compound	space group	system	method	remark	acceptor ionization energy (0/-) [eV]
Al3O3N	R-3m	Cr on Al's site	ML-r2SCAN with HSE06 band edges	further charges may be stable	5.26
Ca2Sn	Pnma	In on Sn's site	ML-r2SCAN with HSE06 band edges	further charges may be stable	0.08
HfGeO₄	P2/c	O self-interstitial (Oᵢ)	ML-r2SCAN with HSE06 band edges	further charges may be stable	3.02
Cu₂CdSiTe₄	I4̄2m	Li-for-Cd substitution (Li_Cd)	ML-hybrid DFT (HSE06)	further charges may be stable	0.04
BaSe2	C2/c	N on Se's site	ML-r2SCAN+rVV10 with HSE06 band edges	further charges may be stable	1.23
LaCeTiO5	P21/m	Ce on La's site	ML-DD-RSH-CAM	further charges may be stable	3.25
CaZn2Sb2	P-3m1	Li on Ca's site	ML-hybrid DFT (HSE06)	further charges may be stable	0.01
Na3Sn2ClF6	R-3c	interstitial H	ML-r2SCAN with HSE06 band edges	further charges may be stable	2.69